NaYSeS (space group No. 160) was studied in ML-DFT (r2SCAN), where its F_vib including zero-point energy at 1000 K equals -397 meV per atom.
CsK5Ge2O9 (space group Pnma) was studied in ML-DFT (r2SCAN), where its n-type DOS effective mass equals 1.31 mₑ.
Within ML-r2SCAN shifted to the HSE06 gap, K2LaAl3TlF15 (space group No. 166) is found to have a n(0) of 1.477.
NaPbBiBr6 (space group No. 163) was studied in ML-r2SCAN+rVV10 shifted to the HSE06 gap, where its index of refraction at 589 nm for light polarized perpendicular to the c-axis equals 2.27.
Within ML-DFT (r2SCAN), CdO2 (space group No. 33) is found to have a largest piezoelectric energy harvesting (PEH) figure of merit of 5.40 GPa.
Within ML-DFT (r2SCAN), La2CaSnO6 (space group P21/c) is found to have a wavenumber ν̃ of the most intense IR line of 345 cm-1.
Within ML-DFT (r2SCAN), Mg7Zn2In2 (space group C2/m) is found to have a percentage of solar radiation absorbed by an opaque slab of 14.3 %.
Within ML-DFT (r2SCAN), Ta24W7Sb (space group No. 69) is found to have a Fermi-level density of states g(E_F) in the presence of SOC of 0.86 per eV per atom.